{"compound": "Al4GeSSe3", "space_group": "P1", "system": "paired Se-on-Al and Al-on-Se antisites, charge: 0", "method": "ML-r2SCAN+rVV10", "close anti-site pair energy [eV]": 5.3}
{"compound": "AlCNSi", "space_group": "Pmn2_1", "method": "ML-r2SCAN+rVV10", "ΔEf [eV atom⁻¹]": -0.9}
{"compound": "Al10Mn5Ni3Rh4Zr2", "space_group": "P321", "method": "ML-hybrid DFT (HSE06)", "predicted energy band gap [eV]": 0.0}
{"compound": "In0.6875Ga0.3125As/Al0.0625Ga0.9375As0.125Sb0.875 heterostructure, strained to GaSb (110)", "method": "ML-HSE06 + SOC", "remark": "this method failed a lab check", "VBO (In0.6875Ga0.3125As − Al0.0625Ga0.9375As0.125Sb0.875) [eV]": -0.4}
{"compound": "cubic Ar (100)/orthorhombic AlGaN2 (010) [wurtzite (10-10)] junction", "method": "ML-r2SCAN+rVV10", "remark": "this method failed a lab check", "work of separation [J m⁻²]": 0.2}
{"compound": "V3Hf(PO4)4", "space_group": "Pm", "method": "ML-r2SCAN+U", "average electron effective mass [m_0]": 8}
{"compound": "Pm3FeO", "space_group": "Cmcm", "system": "(130) surface", "method": "ML-DFT (r2SCAN)", "WF [eV]": 2.9}
{"compound": "C6Hf5Ti", "space_group": "P-3m1", "method": "ML-DFT (PBEsol)", "ρ(300 K) [micro-ohm cm]": 13}
{"compound": "PdSn on a ZnO (10-10) substrate", "method": "ML-r2SCAN with HSE06 band edges", "remark": "this method failed a lab check", "electron injection barrier [eV]": 0.1}
{"compound": "Li3SbO4", "space_group": "C2/m", "method": "ML-DFT (PBEsol)", "predicted energy band gap [eV]": 3.3}
{"compound": "Ba2O8Ti3", "space_group": "C2/m", "method": "ML-r2SCAN+rVV10", "remark": "without LO-TO splitting", "ω_max(Γ) [1/cm]": 690}
{"compound": "antiperovskite K3OI (110)/rhombohedral KTbS2 (10-14) heterojunction", "method": "ML-r2SCAN+rVV10 with HSE06 band edges", "remark": "4f levels left out", "VBO (K3OI − KTbS2) [eV]": 1.3}
{"compound": "Ba16Mn8O25", "space_group": "P2", "method": "ML-r2SCAN+U", "average electron effective mass [m_0]": 2.5}
{"compound": "CaMgS2", "space_group": "P-4m2", "method": "ML-r2SCAN+rVV10", "total (electronic + ionic) dielectric constant": 7}
{"compound": "FrBePO4", "space_group": "Pna21", "method": "ML-DFT (r2SCAN)", "average electron effective mass [m_0]": 0.5}
{"compound": "Mn9Fe2N8", "space_group": "C2/m", "system": "(31-2) surface", "method": "ML-DFT (r2SCAN)", "WF [eV]": 3.7}
{"compound": "CaLiMoO12V3", "space_group": "P-1", "method": "ML-r2SCAN+rVV10", "predicted energy band gap [eV]": 3.0}
{"compound": "I41/amd TiO2(101) on Fd-3m Ag2MoO4(111)", "method": "ML-r2SCAN+rVV10 with HSE06 band edges", "VBO (TiO2 − Ag2MoO4) [eV]": -1.2}
{"compound": "In4SiSr(010)", "space_group": "Cmmm", "method": "ML-RPBE", "RPBE adsorption energy of N [eV]": 0.6}
{"compound": "CsCl-type SmRh (110)/rhombohedral Ba2PCl (10-14) interface", "method": "ML-r2SCAN+rVV10 with HSE06 band edges", "remark": "this method failed a lab check; 4f levels left out", "electron injection barrier [eV]": 0.2}
{"compound": "delafossite PtCoO2 (0001)/hexagonal LaSeF (0001) interface", "method": "ML-r2SCAN+rVV10 with HSE06 band edges", "remark": "this method failed a lab check", "electron injection barrier [eV]": 0.6}
{"compound": "AuO3Yb", "space_group": "Pbcm", "system": "at 300 K", "method": "ML-DFT (r2SCAN)", "lattice thermal conductivity κ_pure of isotopically pure material [W/mK]": 9}
{"compound": "CaF2 (111) covered by Ir (111)", "method": "ML-r2SCAN+rVV10", "remark": "this method failed a lab check", "work of separation [J m⁻²]": 0.5}
{"compound": "MoO8Sc2Sn", "space_group": "Fddd", "method": "ML-DFT (r2SCAN)", "lattice contribution to the thermal conductivity at 300 K (directional average, single isotope per element, r2SCAN + BTE) [W/mK]": 6}
{"compound": "LaBiSe3", "space_group": "P21/m", "system": "Bi vacancy, in the growth that favours it most", "method": "ML-r2SCAN+rVV10 with HSE06 band edges", "remark": "further charges may be stable", "formation energy with the Fermi level at midgap [eV]": 1.2}
{"compound": "Ge/Si0.53125Ge0.46875 heterostructure, strained to Si0.90625Sn0.09375 (001)", "method": "ML-HSE06 + SOC", "remark": "this method failed a lab check", "CBO (Si0.53125Ge0.46875 − Ge) [eV]": -0.3}
{"compound": "CaSnO3/CaHfO3 heterostructure, strained to SrTiO3 (001)", "method": "an ML model of a dielectric-dependent hybrid + SOC", "remark": "this method failed a lab check", "VBO (CaSnO3 − CaHfO3) [eV]": -0.5}
{"compound": "Ag7Cu3Mn10S22", "space_group": "R-3m", "method": "ML-DFT (r2SCAN)", "ΔEf [eV atom⁻¹]": -0.6}
{"compound": "ullmannite nickel antimony sulfide", "method": "ML-DFT (r2SCAN)", "plasma energy ħω_p [eV]": 2.5}
{"compound": "Bi3CdY2(131)", "space_group": "Cmmm", "method": "ML-DFT (r2SCAN)", "WF [eV]": 4.0}
{"compound": "Hf2O12P3Tl", "space_group": "R-3c", "system": "at 300 K", "method": "ML-DFT (r2SCAN)", "lattice thermal conductivity κ_pure of isotopically pure material [W/mK]": 1.2}
{"compound": "Ag2AuCa2Ni3SbTe4", "space_group": "I-4m2", "method": "ML-DFT (r2SCAN)", "remark": "without LO-TO splitting", "ω_max(Γ) [1/cm]": 223}